Task: estimate the ML-r²SCAN result for Ag<sub>4</sub>Y<sub>8</sub>Li<sub>3</sub>NaS<sub>16</sub> (C2/c).
Answer: high-frequency dielectric constant 6.0